Machine-learning estimates for known or invented materials (not simulated directly).

We ran ML-DFT (r2SCAN) on orthorhombic PtSn2 (space group Cmce) and found that its sound velocity vT (shear mode) is 1.9 km s⁻¹.